Properties predicted by machine learning for possibly hypothetical materials.

ML-r2SCAN+U run on KNiAsO₄ [No. 148] (remark: without LO-TO splitting) finished: highest optical phonon frequency at Γ = 882 cm^-1